Estimates, from a fitted model

For each compound: ML-estimated formation energy [eV atom⁻¹]; ML-estimated volume per atom V₀ [Å³]; ML-estimated Debye temperature [kelvin]; ML-estimated shear modulus [GPa]; ML-estimated thermal conductivity κ [W/(m K)]
InTbNi2 | -0.44, 17.5, 273, 42.7, 25
W2Al (Fd-3m) | -0.07, 15.3, 405, 131, 26
AgBrO2F2 | -0.55, 15.7, 165, 7.8, 0.52
TbNaO2 | -3.1, 14.0, 430, 58, 4.6
SrNiB2MoF14 | -2.9, 13.2, 305, 17.5, 1.5
SnZr2O6 | -3.2, 11.8, 583, 98, 12
Mo2.4Pt0.6 | -0.09, 15.4, 355, 98, 17
TiMn | -0.27, 14.0, 434, 61, 23